K3Lu3Mo6H4O26 is characterized by an ML-estimated coefficient of linear thermal expansion of 25 ×10⁻⁶ K⁻¹.
MgInCdSn2As5 is characterized by an ML-estimated coefficient of linear thermal expansion of 16 ×10⁻⁶ K⁻¹.